Task: estimate the ML-HSEsol result for SrCd5Pb2I16 (Cm).
Answer: formation energy -0.83 eV per atom

Q: What does ML-HSE06, on the structure from r2SCAN+U give for MgP2O4 (Pmn2_1)?
A: The electronic permittivity is 2.89.

Task: estimate the ML-r2SCAN result for a neutral Be vacancy defect (Vac_Be) in Be5Si16 (Pmma) (Be-rich conditions).
Answer: formation energy 1.81 eV

Q: What does ML-r2SCAN give for the (001) surface of Zn2P2S6 (P-1)?
A: The ionization energy is 6.60 eV.

Task: estimate the ML-r2SCAN result for the Ga2AsP (001)–Pt3Pb interface.
Answer: interface energy -0.32 J/m²

Q: What does ML-r2SCAN+rVV10 with HSE06 band edges give for the P4_2/mnm TiO2 (100)/R-3m LiCoO2 (0001) heterojunction?
A: The valence offset (film less substrate) is -1.41 eV.

Q: What does ML-r2SCAN+rVV10 with HSE06 band edges give for the P-3m1 Co2AlSi2 (0001)/Pmn2_1 Ag3PS4 (100) contact (remark: this method failed a lab check)?
A: The electron barrier is 0.98 eV.

Q: What does ML-r2SCAN give for Mg4GeSiO8 (F-43m)?
A: The static dielectric constant is 7.7.

Task: estimate the ML-r2SCAN+rVV10 result for AcLaAlZn2P7 (Cm).
Answer: mean lattice thermal conductivity with one isotope of each element at 300 K by the Boltzmann equation in r2SCAN 3.9 W/(m K)

Task: estimate the ML-r2SCAN with HSE06 band edges result for the Si (100)–PtCoO2 interface, with Au segregation (remark: this method failed a lab check).
Answer: electron barrier 0.41 eV

Q: What does ML-HSE06 give for P on Se's site in K3TaSe4 (Pnma) (remark: further charges may be stable)?
A: The transition level above valence band (0/-1) is 1.30 eV.

Q: What does ML-RPBE give for the (100) surface of BaCd11 (I4_1/amd)?
A: The adsorption energy of Cl by RPBE is -1.57 eV.

Task: estimate the ML-r2SCAN result for a Ca3Al/a-Al2O3 gate stack (remark: a learned potential made the glass; this method failed a lab check).
Answer: effective work function 3.24 eV

Task: estimate the ML-HSE06 result for HfGe2O6 (C2/c).
Answer: estimated band gap 6.06 eV

Q: What does ML-r2SCAN give for the (0001) surface of Cr2GeO (P6_3/mmc)?
A: The work function is 4.92 eV.

Q: What does ML-r2SCAN give for CuPt6Ga (P4/mmm)?
A: The formation energy is -0.28 eV per atom.